| compound | symmetry | theory | Young's modulus [GPa] |
|---|---|---|---|
| Mn5CoSb3 | P4/nmm | ML-r2SCAN | 76 |
| Y3Pt2CuZn3 | P-62m | ML-r2SCAN | 90 |
| Ca4Zn3Ge | R-3m | ML-r2SCAN | 64 |
| orthorhombic U₃Ge₆Te₂S | Cmcm | ML-r2SCAN | 120 |
| rhombohedral ZrCu₄Se₄ | R3c | ML-r²SCAN+rVV10 | 75 |
| triclinic PdSr₃Ba | P1̄ | ML-r²SCAN+rVV10 | 20 |
| ThCAu | C2/m | ML-r²SCAN+rVV10 | 107 |
| orthorhombic Li₂SO₄ | Pnma | ML-r²SCAN+rVV10 | 80 |
| rhombohedral Cr₂Ti₂Ce₂IO₁₃ | R3̄m | ML-r2SCAN | 188 |
| orthorhombic MnYTlSe₃ | Cmcm | ML-r²SCAN+rVV10 | 40 |
| monoclinic Sc₂CaCu₂O₆ | P2/m | ML-r²SCAN+U | 161 |
| orthorhombic GdSbS₃ | Pnma | ML-r²SCAN+rVV10 | 67 |
| hexagonal Zr₇HfAs₂P₆ | P6̄m2 | ML-r2SCAN | 209 |
| trigonal Ba₃PoSe₂ | P3̄m1 | ML-r²SCAN+rVV10 | 52 |
| monoclinic Sc₂SiB₉As₃O₂₃ | P2₁/c | ML-r2SCAN | 80 |
| La2Cu5Ga | Cmcm | ML-r2SCAN | 55 |